compound; space group; method; remark; result
CaHfSe₆Y₂; C2/m; ML-r2SCAN; -; electronic permittivity by r2SCAN 6.37
PdNi3; R-3m; ML-r2SCAN; -; plasma frequency 6.61 eV
HoCoGeBiP2; F-43m; ML-r2SCAN; without LO-TO splitting; top optical phonon 359 cm⁻¹
(110) As₂MnSr₂ surface; Cmc2₁; an ML model of the study of adsorption in HSE06 (starting from r2SCAN+rVV10's structures); -; adsorption energy of S by HSE06 -1.32 eV